crystal & space group & method & electron effective mass [m_e] \\
\hline
Ga3SnP7 & P21/m & ML-r²SCAN & 0.42 \\
Cs4AgVBr8 & P2/m & ML-r2SCAN+U+rVV10 & 20.3 \\
hafnium(IV) fluoride & P-1 & ML-r²SCAN & 2.38 \\
Ba2Mn(AsO4)2 & P-1 & ML-r2SCAN+U & 0.48 \\